ML-r2SCAN predicts that BaNb5O8 [P4/m, #83] has a formation enthalpy of -2.7 eV per atom.
ML-r2SCAN predicts that SrPdP2O7 [Imma, #74] has an incompressibility of 68 GPa.